# Surrogate-model predictions for materials that may not exist (not calculations)

Calculations on monolayer SnS contacted by Ru (0001) with ML-r2SCAN+rVV10 with HSE06 band edges (remark: this method failed a lab check) yield an electron injection barrier of 0.82 eV.

Calculations on monolayer arsenene contacted by Zn (0001) with ML-r2SCAN+rVV10 with HSE06 band edges (remark: this method failed a lab check) yield an electron injection barrier of 0.64 eV.

With ML-r2SCAN+rVV10 with HSE06 band edges, we obtain for monolayer antimonene contacted by Au (111) (remark: this method failed a lab check) an electron injection barrier of 0.76 eV.

Calculations on monolayer WS2 contacted by Ti2CCl2 with ML-r2SCAN+rVV10 with HSE06 band edges (remark: this method failed a lab check) yield an electron injection barrier of 0.94 eV.

With ML-r2SCAN+rVV10 with HSE06 band edges, we obtain for monolayer SnS2 contacted by Os (0001) (remark: this method failed a lab check) an electron injection barrier of 0.76 eV.

With ML-r2SCAN+rVV10 with HSE06 band edges, we obtain for monolayer SnSe on WSi2(110) (remark: this method failed a lab check) an electron injection barrier of 0.58 eV.

With ML-r2SCAN+rVV10 with HSE06 band edges, we obtain for monolayer PtSe2 contacted by Sn (100) (remark: this method failed a lab check) an electron injection barrier of 0.71 eV.

With ML-r2SCAN+rVV10 with HSE06 band edges, we obtain for monolayer GaTe contacted by Sn (100) (remark: this method failed a lab check) an electron injection barrier of 0.64 eV.

With ML-r2SCAN+rVV10 with HSE06 band edges, we obtain for monolayer WSi2N4 contacted by Ca2N (remark: this method failed a lab check) an electron injection barrier of 0.20 eV.

Calculations on monolayer PtTe2 contacted by W (100) with ML-r2SCAN+rVV10 with HSE06 band edges (remark: this method failed a lab check) yield an electron injection barrier of 1.22 eV.

With ML-r2SCAN+rVV10 with HSE06 band edges, we obtain for monolayer WSSe (S side down) contacted by Ti3C2Cl2 (remark: this method failed a lab check) an electron injection barrier of 0.62 eV.

With ML-r2SCAN+rVV10 with HSE06 band edges, we obtain for monolayer PdS2 contacted by Mo (111) (remark: this method failed a lab check) an electron injection barrier of 1.27 eV.